Properties predicted by machine learning for possibly hypothetical materials (not simulated directly):

ML-r2SCAN+rVV10 predicts that C26H20N2O2Se4 (P-1) has a stiffness coefficient c11 of 21 GPa.
ML-r2SCAN and r2SCAN+rVV10 gives CdBeSe₂ (#160) an αe of 13.4 Å³ per formula unit.
ML-HSE06 hybrid DFT predicts that NaPr(SO₄)₂ (#2) has a birefringence of 0.048.
ML-r2SCAN+rVV10 predicts that the trigonal Se(101̄0)/orthorhombic P(010) interface has a dipole potential step across the interface of -0.02 eV.